Machine-learning estimates for materials that may not exist (not first-principles results):

Calculations on a VP contact on Si(001), with Au segregation with ML-r2SCAN yield an interface energy of 1.50 J/m².